Machine-learning estimates, not calculations

a film of Bi2Ir2O7(111) on Mg2Sn(111) was studied in ML-r²SCAN+rVV10 (remark: this method failed a lab check: work of separation), where its work of separation equals 2 J/m².

Sr-terminated SrVO3(001) covered by Rh(111) was studied in ML-r²SCAN+rVV10 (remark: this method has passed no lab check, and failed one on pairs that react), where its work of separation equals 1.31 J/m².

a film of Pt2Ge(10-10) on CaSO4(010) was studied in ML-r²SCAN+rVV10 (remark: this method failed a lab check: work of separation), where its work of separation equals 0.38 J/m².

a film of Ba4Sb2O(101) on IrF3(01-12) was studied in ML-r²SCAN+rVV10, where its work of separation equals 1.89 J/m².